Estimates, from a fitted model

Table. ML-estimated band gap [eV].
Cs0.05Rb0.95NdTe2 is 2.24
Bi4Cl2O5 is 2.82
CsCeSe4 is 1.55
CuAl0.1Ga0.9Te2 (I-42d) is 1.35
Mg(TlSe2)2 is 1.14
GaBiTe0.95S0.05O6 is 3.56
Ba1.84Sr0.16TmCu3O6 is 1.24
K0.9Rb0.1CeHgSe3 is 1.98
Mg3Sc0.04Sb1.98Te0.02 is 0.87
RbNaMgS2 is 3.86
Fe1.5Al0.5GeO5 is 2.51
Sr3YB3O9 is 6.29
La5C0.4Ga1.6Cl9 (P-1, #2) is 1.32
MgSr3Ta2O9 is 4.49
La3Al9H4O20 is 6.36
Ga2GeFeSe6 is 1.75
KIn0.92Ga0.08Sn2S6 is 2.30
Rb2Se0.99S0.01 is 2.29
RbZnBr0.75Cl2.25 is 5.58
LuSbO4 is 4.20
Eu2Se4O11 (C2/c, #15) is 2.90
CsErTeNiS2 is 0.92
Na3RuCl6 is 1.84
Ba2InSbS5 is 2.46
Al0.51In0.49P is 2.31
MgSn2(PO5)2 is 4.95
EuZn0.2Cd1.8Sb2 is 0.48
Sm4Zn3O9 is 4.09
K6AlSb3 is 1.02
La0.9Sc0.1H3 (Fm-3m, #225) is 1.92
Tm2ZnCr2O7 is 3.16
Hg0.95Mg0.05Te is 0.18